Output of a DFT surrogate for possibly hypothetical materials (not calculations).

compound & theory & remark & Schottky barrier to the conduction band [eV] \\
\hline
hexagonal TaB2 (10-11)/defect chalcopyrite ZnIn2Te4 (100) & ML-r2SCAN+rVV10 with HSE06 band edges & this method failed a lab check & 0.76 \\
cubic AuZn (110)/monoclinic LaTaO4 (100) & ML-r2SCAN+rVV10 with HSE06 band edges & this method failed a lab check & 1.10 \\
orthorhombic RuB2 (110)/rhombohedral MoS2 (0001) & ML-r2SCAN+rVV10 with HSE06 band edges & this method failed a lab check & 0.58 \\
body-centered tetragonal In (101)/rhombohedral MgPSe3 (0001) & ML-r2SCAN+rVV10 with HSE06 band edges & this method failed a lab check & 0.61 \\